Estimates from a network trained on simulations for real and hypothetical materials (not first-principles results).

We ran ML-hybrid DFT (HSE06) on Rb2O [P42/mnm] and found that its predicted least direct gap is 2.2 eV.
When Ca4Al6O12(O2) [R3m] is calculated with ML-hybrid DFT (HSE06), the predicted least direct gap is 4.2 eV.
When Hf1 In2 O6 [Pbcn, no. 60] is calculated with ML-r²SCANh, the predicted least direct gap is 3.7 eV.
When AlP3N3HBr4Cl6 [P-1] is calculated with ML-hybrid DFT (HSE06), the predicted least direct gap is 4.7 eV.